{"formula": "monoclinic BaAs2S4", "sg": "P2_1/c", "xc": "ML-r²SCAN and r²SCAN+rVV10", "electronic part of the relative permittivity (εel)": 6.56}
{"formula": "hexagonal GaPO4", "sg": "P-6m2", "xc": "ML-DFT-r2SCAN", "ε∞ (r2SCAN)": 2.47}
{"formula": "orthorhombic Rb3CaNi2F9", "sg": "Ccce", "xc": "ML-r²SCAN+U and HSE06", "electronic part of the relative permittivity (εel)": 2.21}
{"formula": "rhombohedral HoScSi2B2O10", "sg": "R3m", "xc": "ML-DFT-r2SCAN", "ε∞ (r2SCAN)": 3.19}
{"formula": "monoclinic La3Ni4Ag4BiF24", "sg": "Pc", "xc": "ML-DFT-HSE06", "electronic part of the relative permittivity (εel)": 2.63}
{"formula": "trigonal Cu2GeCdSe4", "sg": "P3_121", "xc": "ML-r²SCANh", "electronic part of the relative permittivity (εel)": 9.1}
{"formula": "triclinic Mg4Al3CrSiYO14", "sg": "P1", "xc": "ML-DFT-HSE06", "electronic part of the relative permittivity (εel)": 3.25}
{"formula": "rhombohedral ThS2", "sg": "R-3m", "xc": "ML-DFT-HSE06", "electronic part of the relative permittivity (εel)": 5.54}
{"formula": "InAlWO6", "sg": "P-31c", "xc": "ML-DFT-r2SCAN", "electronic part of the relative permittivity (εel)": 4.60}
{"formula": "monoclinic AgInSiSe4", "sg": "Cc", "xc": "ML-r²SCAN and r²SCAN+rVV10", "electronic part of the relative permittivity (εel)": 6.73}
{"formula": "Ra2SrO3", "sg": "P-3m1", "xc": "ML-DFT-r2SCAN", "electronic part of the relative permittivity (εel)": 3.91}
{"formula": "orthorhombic In11VMo12O48", "sg": "Cmmm", "xc": "ML-DFT-HSE06", "electronic part of the relative permittivity (εel)": 5.21}
{"formula": "tetragonal CaNb2O6", "sg": "P4_2/mnm", "xc": "ML-DFT-r2SCAN", "electronic part of the relative permittivity (εel)": 5.27}
{"formula": "cubic (NH4)2SnCl6", "sg": "Fm-3m", "xc": "ML-r²SCAN+rVV10 and HSE06", "electronic part of the relative permittivity (εel)": 2.89}
{"formula": "tetragonal Mg4GeSi", "sg": "P4/mmm", "xc": "ML-DFT-r2SCAN", "electronic part of the relative permittivity (εel)": 13.1}
{"formula": "trigonal Ni4GeO6", "sg": "P-3m1", "xc": "ML-DFT-HSE06", "electronic part of the relative permittivity (εel)": 4.29}
{"formula": "monoclinic ThCO", "sg": "C2/m", "xc": "ML-DFT-HSE06", "electronic part of the relative permittivity (εel)": 5.77}
{"formula": "monoclinic Ba3Sr2Sn5Ru5Se10O15", "sg": "C2/c", "xc": "ML-DFT-HSE06", "electronic part of the relative permittivity (εel)": 6.39}
{"formula": "CoSc2O4", "sg": "Fd-3m", "xc": "ML-r²SCAN+U and HSE06", "electronic part of the relative permittivity (εel)": 4.01}
{"formula": "ZnCoAl4O8", "sg": "F-43m", "xc": "ML-DFT-HSE06", "electronic part of the relative permittivity (εel)": 3.24}
{"formula": "tetragonal Sn5Te2S8", "sg": "P-4", "xc": "ML-DFT-r2SCAN", "ε∞ (r2SCAN)": 6.53}
{"formula": "triclinic Nd2Mn10CoNi3O30", "sg": "P-1", "xc": "ML-r²SCAN+U and HSE06", "electronic part of the relative permittivity (εel)": 6.06}
{"formula": "tetragonal Ge3As4", "sg": "I-42m", "xc": "ML-DFT-r2SCAN", "ε∞ (r2SCAN)": 16.7}
{"formula": "orthorhombic Sr12Ga14Se15O18", "sg": "Ima2", "xc": "ML-DFT-HSE06", "electronic part of the relative permittivity (εel)": 4.39}